Machine-learning estimates for possibly hypothetical materials (not simulated directly):

a-TiCaON (31.5 at.% Ti, 5.6 at.% Ca, 51.6 at.% O and 11.3 at.% N) by ML-r2SCAN meta-GGA (remark: a learned potential made the glass) → zero-frequency dielectric constant 30
a-Si-Te-O (cation ratio Si:Te = 68:32) by ML-r2SCAN meta-GGA (remark: a learned potential made the glass) → zero-frequency dielectric constant 7.1